These calculated values have been blurred a little, so none is exact.

The approximate r²SCAN+rVV10 with HSE06 band edges value of the ΔE_c (film relative to the substrate) for Li2O(111) (Fm-3m) covered by SrBi2Ta2O9(110) (Cmc21) is -3.41 eV.
Property: segregation energy E_seg from the GaN interior; system: the Al0.25Ga0.75N/GaN(0001) heterostructure with an interfacial N atom replaced by Se (2.85×10¹⁴ per cm²); approximate HSE value: about -0.02 eV.
The approximate r²SCAN+rVV10 with HSE06 band edges data give the ΔE_c (film relative to the substrate) for Te(10-10) (P3121) covered by LuVO4(100) (I41/amd) as about 0.33 eV.
The E_seg relative to the bulk for substitutional B on Si site 3 (3 Co and 2 Si neighbors) in layer 1 of the a-Co0.50Si0.50/Si interface (sample 4), according to approximate HSE06 (VASP, unrelaxed, k points: 2), is about -0.71 eV.
With exchange and correlation described by approximate r²SCAN, the partitioning energy (bulk In0.5Al0.5P minus bulk In0.5Ga0.5P) for iron incorporated on aluminum, gallium or indium sites at the interface between In0.5Al0.5P and the In0.5Ga0.5P(001) substrate (1.55×10¹⁴ per cm²) is about 0.11 eV.
For reference, the approximate r²SCAN with HSE06 band edges n-type Schottky barrier height for YNi3 on In2AsP(110) (remark: this method failed its lab check) is -0.7 eV.
Entry for diffusion of Rh-site Ti via Rh vacancies in fcc rhodium metal: approximate r²SCAN activation energy of diffusion = about 3.5 eV.
The entry for a missing Y atom in cubic yttria records the approximate r²SCAN E(3−/0) - E_VBM as 0.78 eV.
Approximate HSE puts the E(3−/−) - E_VBM for Al at the Ti position neighboring Mg at the Ti position in tetragonal STO (remark: sensitive to the host's soft mode; the perfect host can distort, which the reference lacks) at 0.70 eV.
In approximate r²SCAN, the ΔE_seg (deepest site) associated with the Au impurity in Pt at T = 500 K is -0.42 eV.
Method: approximate r²SCAN; property: lowest energy found relative to the nearest-neighbour configuration for defects 4.7 Å apart in charge state 0; structure: Be at the Ga position neighboring Te at the As position in ZB gallium(III) arsenide; value: about 0.26 eV.
